compound  symmetry  functional  electron-polaron binding energy E$_b$ [meV]
K$_3$OBr  Pnma, orthorhombic  ML-r²SCAN+rVV10 and r²SCAN  108
Sn8Se7S  P-1  ML-r²SCAN+rVV10 and r²SCAN  12
CoAgS$_2$  R$\bar{3}$m, rhombohedral  ML-r2SCAN meta-GGA  0
K$_3$AsS$_4$  P$\bar{4}$2$_1$c, tetragonal  ML-r2SCAN meta-GGA  82
CsV2SbO8  C2/c  ML-r2SCAN meta-GGA  297
InAlCa$_2$Te$_2$Se$_4$  Cc, monoclinic  ML-r2SCAN meta-GGA  37
Ba10CaZn2W5N18  Pnma  ML-r2SCAN meta-GGA  112
TaGaO$_4$  Cmmm, orthorhombic  ML-r2SCAN meta-GGA  169
AlLa$_3$S$_6$  Cmc2$_1$, orthorhombic  ML-r²SCAN+rVV10 and r²SCAN  83
TiZr$_3$O$_8$  I$\bar{4}$2m, tetragonal  ML-r2SCAN meta-GGA  303
BeK$_3$F$_5$  I4/mcm, tetragonal  ML-r2SCAN meta-GGA  218
InGd$_2$SbO$_7$  Imma, orthorhombic  ML-r2SCAN meta-GGA  110
Li4NH  I41/a  ML-r2SCAN meta-GGA  109
AgHoO$_2$  R$\bar{3}$m, rhombohedral  ML-r2SCAN meta-GGA  82
KCuO$_2$  R$\bar{3}$m, rhombohedral  ML-r2SCAN meta-GGA  107
Ba2InPrO5  Fdd2  ML-r2SCAN meta-GGA  117